Estimates, from a fitted model

# ML-estimated Knoop hardness [GPa]; ML-estimated modulus of rigidity [GPa]; ML-estimated volume per atom [Å³ per atom]; ML-estimated Debye temperature Θ_D [K]; ML-estimated incompressibility [GPa]
ScRh3B0.7C0.3 8.9, 94, 13.40, 400, 214
GdIr2.26Cu2.74 (P6/mmm, hexagonal) 6.2, 66, 15.68, 280, 163
Mn3AsH2 4.06, 44.8, 11.24, 370, 76
thulium bromide (TmBr3) (C2/m, monoclinic) 0.68, 8.7, 33.7, 140, 17.0
HfRh2 (Fd-3m, cubic) 7.0, 87, 15.80, 300, 218
Ta0.76W0.24C 15.5, 211, 10.80, 570, 353
YO2Si2 9.0, 61, 15.54, 500, 111
FeCoCuPd 2.44, 58, 12.61, 340, 159
Pt0.7Ir0.3 (Fm-3m, cubic) 1.14, 102, 14.74, 290, 302
Ru0.3Rh0.7 1.79, 161, 13.63, 500, 281
GdNd3.2Pr0.8Ge4 3.47, 39.0, 25.6, 250, 70
ditantalum silicide (Ta2Si) 15.8, 128, 16.02, 390, 221
HgAu 0.58, 14.5, 19.27, 110, 84
TaTiGd 2.44, 34.1, 22.1, 210, 76
Sr2K2S3O12 1.89, 20.6, 14.29, 340, 42.1
Si3Ni2 10.0, 66, 12.89, 490, 160